Within ML-r2SCAN+rVV10, K$_2$PuI$_6$ in P-31m, #162 is found to have a valence-band hole effective mass of 2.7 m₀.

Within ML-r2SCAN+rVV10, C$_3$H$_5$NO$_2$SZn in P2$_1$2$_1$2$_1$, #19 is found to have a valence-band hole effective mass of 4 m₀.

Within ML-r2SCAN+U, Cu$_4$Co$_3$AlO$_8$ in P6$_3$/mmc, #194 is found to have a valence-band hole effective mass of 5 m₀.

TeSc2O6 in P42/mnm was studied in ML-r2SCAN+U, where its valence-band hole effective mass equals 1.9 m₀.

Within ML-r2SCAN+rVV10, C6Br8Cl3FO in Cc is found to have a valence-band hole effective mass of 7 m₀.

CdF2·H2O in P21 was studied in ML-r2SCAN+rVV10, where its valence-band hole effective mass equals 4 m₀.

MgBe$_4$O$_5$ in Cmc2$_1$, #36 was studied in ML-r2SCAN+U, where its valence-band hole effective mass equals 2.6 m₀.

Within ML-r2SCAN+rVV10, NaAgSr$_2$Cl$_6$ in R3, #146 is found to have a valence-band hole effective mass of 11 m₀.

Within ML-r2SCAN+rVV10, Si$_8$H$_9$ClF$_3$SbO in P-1, #2 is found to have a valence-band hole effective mass of 2.6 m₀.

C$_{32}$H$_{34}$N$_2$O$_2$Te$_2$ in P-1, #2 was studied in ML-r2SCAN+rVV10, where its valence-band hole effective mass equals 6 m₀.

Na$_4$PO$_4$F in Cc, #9 was studied in ML-r2SCAN, where its valence-band hole effective mass equals 22 m₀.

Within ML-r2SCAN, CaYGaO$_4$ in Pnma, #62 is found to have a valence-band hole effective mass of 3.2 m₀.

Within ML-r2SCAN, BiSCN in Pbcm, #57 is found to have a valence-band hole effective mass of 0.6 m₀.

Within ML-r2SCAN, Tl$_3$CdNp$_2$O$_9$ in P-3m1, #164 is found to have a valence-band hole effective mass of 2.2 m₀.

Within ML-r2SCAN+rVV10, BiMn4Se2Cl5 in P21/c is found to have a valence-band hole effective mass of 1.0 m₀.

Within ML-r2SCAN, Sr$_6$As$_3$N in C2/m, #12 is found to have a valence-band hole effective mass of 1.7 m₀.

C$_8$H$_6$N$_4$OS in P-1, #2 was studied in ML-r2SCAN+rVV10, where its valence-band hole effective mass equals 6 m₀.

K$_3$Ga$_3$B$_4$Se$_6$O$_{30}$ in P-1, #2 was studied in ML-r2SCAN, where its valence-band hole effective mass equals 16 m₀.

Within ML-r2SCAN+rVV10, averaged at 300 K, Ca3(BO3)2 in Pnnm is found to have an average effective mass of holes of 2.7 m₀.

Within ML-r2SCAN+rVV10, LiSbSe$_2$ in Pnma, #62 is found to have a valence-band hole effective mass of 1.0 m₀.

Fr2SnO2 in Pmm2 was studied in ML-r2SCAN, where its valence-band hole effective mass equals 1.2 m₀.

Mn5NbCoH2F14 in P2 was studied in ML-r2SCAN+U, where its valence-band hole effective mass equals 16 m₀.

Within ML-HSE06 with spin-orbit coupling where it matters, averaged at 300 K, Na$_2$Li$_3$Ir$_5$Se$_{10}$ in I-42d, #122 is found to have a HSE06 mean hole effective mass m$_h$* of 1.7 m₀.

Within ML-r2SCAN+rVV10, K$_2$MnSe$_2$ in Ibam, #72 is found to have a valence-band hole effective mass of 6 m₀.